| Compound | Space group | System | Functional | Antisite pair formation energy (nearby sites) [eV] |
|---|---|---|---|---|
| hafnium nitride (HfN) | Fm$\bar{3}$m, No. 225 | (N_Hf + Hf_N) defect complex, charge: 0 | ML-r²SCAN | 12.8 |
| SrAgP | P$\bar{6}$2m, No. 189 | (Ag_Sr + Sr_Ag) defect complex, charge: 0 | ML-r²SCAN | 2.4 |